Neither calculated nor measured, every value below is a machine-learned model's estimate of what the named method would find. Some random noise has been added.

This section concerns a Cl–O defect pair (Cl(O)–O(i)) in anatase titanium dioxide (#141), whose binding energy (positive if they attract) (between neutral defects) in ML-estimated DFT-HSE06 is 2.1 eV.
The binding energy of the complex (positive means attraction) for neutral pair from neutral constituents for the complex formed by P replacing Ti and the C interstitial (P_Ti–C_i) in anatase TiO2 (I4_1/amd), according to ML-estimated DFT-HSE06, is 3.36 eV.
Within the ML-estimated DFT-HSE06 approximation, the binding energy (positive if they attract) (between neutral defects) for interstitial ruthenium neighboring a vacant zinc site in zinc-blende ZnSe (F-43m) takes the value about 4.1 eV.
Applied to Nb on Be's site next to W on Be's site in wurtzite BeO (P63mc), ML-estimated DFT-HSE06 gives the binding energy (positive if they attract) (between neutral defects) as 1.7 eV.
Our ML-estimated DFT-HSE06 estimate of the pair binding energy (neutral defects, positive means attraction) for the ($\mathrm{Ta_{In}}$ + $\mathrm{Ni_{i}}$) complex in cubic indium(III) oxide is -0.1 eV.
Q: What is the ML-estimated DFT-HSE06 association energy (neutral pair from neutral constituents, energy released on pairing) for interstitial Nb next to interstitial vanadium in wurtzite ZnO (P63mc)? A: 1.1 eV.
In the case of an As-site vacancy adjacent to Ni at an interstitial site (V_{As}–Ni_{i}) in CuAu-type In0.5Ga0.5As (chemically ordered alloy), the E_bind (neutral defects, isolated defects minus complex) from ML-estimated DFT-HSE06 is 1.45 eV.
System: the (Naᵢ–Sr_Ga) defect complex in gallium phosphide; functional: ML-estimated DFT-HSE06; complex binding energy (positive means attraction) for neutral defects: about 2.8 eV.
The binding energy (positive if they attract) (between neutral defects) that ML-estimated DFT-HSE06 assigns to a vacancy of O next to Cl on O's site in alpha-SnO (P4/nmm) is about 1.04 eV.
Using ML-estimated DFT-HSE06, we find that the binding energy (positive if they attract) (between neutral defects) for the Co_i–N_O complex in cubic In2O3 is about 2.82 eV.
Note on the magnesium–hafnium complex (Mg_Be–Hfᵢ) in wurtzite beryllium monoxide (P6₃mc, hexagonal): complex binding energy (neutral pair from neutral constituents, isolated defects minus complex) with ML-estimated DFT-HSE06 is 0.5 eV.
Turning to Ga on Ce's site next to interstitial Nb in ceria (CeO2) (Fm-3m), the ML-estimated DFT-HSE06 binding energy of the complex (> 0 is attractive) for neutral pair from neutral constituents amounts to 2.4 eV.
